Estimates, from a fitted model

CsCdI3 (ML-estimated refractive index n: 1.92)
As2NaS6Yb (ML-estimated fundamental gap: 1.83 electron volts)
AsCoP2 (ML-estimated θ_D: 601 K)
CaGaO2 (ML-estimated fundamental gap: 3.07 electron volts)
Pb0.3Sn0.7Se (ML-estimated high-frequency dielectric constant: 28)
tantalum pentaiodide (TaI5) (C2/c, No. 15) (ML-estimated melting temperature: 751 K)
Cs6Ge4I21P2V4 (ML-estimated fundamental gap: 0.48 electron volts)
CdSb2Se4 (ML-estimated fundamental gap: 0.96 electron volts)